interface between In(101) and SnO2-ended BaSnO$_3$(001)
functional: ML-r²SCAN+rVV10
remark: this method failed a lab check
work of separation: 1.21 J/m²

interface between Au(111) and OsB$_2$(210)
functional: ML-r²SCAN+rVV10
remark: this method failed a lab check
work of separation: 2.42 J/m²

interface between Fe(110) and Si-ended V$_3$Si(111)
functional: ML-r²SCAN+rVV10
remark: this method failed a lab check
work of separation: 4.17 J/m²

interface between Zn(0001) and V-ended SrVO$_3$(001)
functional: ML-r²SCAN+rVV10
remark: this method failed a lab check
work of separation: 0.76 J/m²

interface between Cu$_3$Au(111) and V-ended V$_2$AlC(0001)
functional: ML-r²SCAN+rVV10
remark: this method failed a lab check
work of separation: 4.16 J/m²

NiAl(110) on ZrSiO4(101) (zircon structure)
functional: ML-r²SCAN+rVV10
remark: this method failed a lab check
work of separation: 1.28 J/m²

interface between Al$_3$Sc(111) and YF$_3$(010)
functional: ML-r²SCAN+rVV10
remark: this method failed a lab check
work of separation: 0.41 J/m²

interface between Pb(111) and PbWO$_4$(001)
functional: ML-r²SCAN+rVV10
remark: this method failed a lab check
work of separation: 0.35 J/m²

interface between TiAl(101) and SnO$_2$(100)
functional: ML-r²SCAN+rVV10
remark: this method failed a lab check
work of separation: 4.05 J/m²

interface between Pd(001) and WO$_3$($\bar{1}$01)
functional: ML-r²SCAN+rVV10
remark: this method failed a lab check
work of separation: 0.67 J/m²

Cu3Au(111) on Na2O(110) (antifluorite structure)
functional: ML-r²SCAN+rVV10
remark: this method failed a lab check
work of separation: 1.08 J/m²

Na(110) on La2SiO5(100) (X1 oxyorthosilicate structure)
functional: ML-r²SCAN+rVV10
remark: this method failed a lab check
work of separation: 0.65 J/m²

Au(111) on TiSi2(010) (C49 structure)
functional: ML-r²SCAN+rVV10
remark: this method failed a lab check
work of separation: 2.59 J/m²

Ca(001) on Nb2C(01−11) (anti-CdI2 structure)
functional: ML-r²SCAN+rVV10
remark: this method failed a lab check
work of separation: 1.78 J/m²

interface between Pb(001) and V-ended V$_3$Si(001)
functional: ML-r²SCAN+rVV10
remark: this method failed a lab check
work of separation: 2.01 J/m²

Pb(111) on WB(110) (α-MoB structure)
functional: ML-r²SCAN+rVV10
remark: this method failed a lab check
work of separation: 1.46 J/m²

interface between Ni(001) and YAlO$_3$(100)
functional: ML-r²SCAN+rVV10
remark: this method failed a lab check
work of separation: 1.74 J/m²

interface between CoAl(110) and ZrN(001)
functional: ML-r²SCAN+rVV10
remark: this method failed a lab check
work of separation: 2.66 J/m²

In(101) on TiO2-ended BaTiO3(001) (cubic perovskite structure)
functional: ML-r²SCAN+rVV10
remark: this method failed a lab check
work of separation: 0.84 J/m²

interface between Pd(111) and C-ended Ti$_3$AlC(111)
functional: ML-r²SCAN+rVV10
remark: this method failed a lab check
work of separation: 4.79 J/m²

interface between Ir(111) and ZnAl$_2$O$_4$(001)
functional: ML-r²SCAN+rVV10
remark: this method failed a lab check
work of separation: 1.08 J/m²

interface between W(110) and LaInO$_3$(001)
functional: ML-r²SCAN+rVV10
remark: this method failed a lab check
work of separation: 2.84 J/m²

interface between Re(0001) and PbF$_2$(111)
functional: ML-r²SCAN+rVV10
remark: this method failed a lab check
work of separation: 0.89 J/m²

Pt(111) on MoSi2(001) (molybdenum disilicide structure)
functional: ML-r²SCAN+rVV10
remark: this method failed a lab check
work of separation: 4.79 J/m²

interface between Bi(0001) and Si-ended Mo$_5$Si$_3$(110)
functional: ML-r²SCAN+rVV10
remark: this method failed a lab check
work of separation: 0.90 J/m²

interface between Re(0001) and LaInO$_3$(010)
functional: ML-r²SCAN+rVV10
remark: this method failed a lab check
work of separation: 2.56 J/m²

interface between Y(0001) and TiO2-ended BaTiO$_3$(001)
functional: ML-r²SCAN+rVV10
remark: this method failed a lab check
work of separation: 3.25 J/m²

interface between Co(0001) and Ta$_2$C(01$\bar{1}$1)
functional: ML-r²SCAN+rVV10
remark: this method failed a lab check
work of separation: 4.12 J/m²

interface between Re(0001) and Nb$_2$C(01$\bar{1}$2)
functional: ML-r²SCAN+rVV10
remark: this method failed a lab check
work of separation: 4.11 J/m²

interface between Pt$_3$Sn(111) and N-ended ε-TaN-structured TaN(11$\bar{2}$1)
functional: ML-r²SCAN+rVV10
remark: this method failed a lab check
work of separation: 2.67 J/m²

interface between Cr(110) and CaF$_2$(110)
functional: ML-r²SCAN+rVV10
remark: this method failed a lab check
work of separation: 0.72 J/m²

interface between Rh(001) and rock salt-structured TaN(110)
functional: ML-r²SCAN+rVV10
remark: this method failed a lab check
work of separation: 5.00 J/m²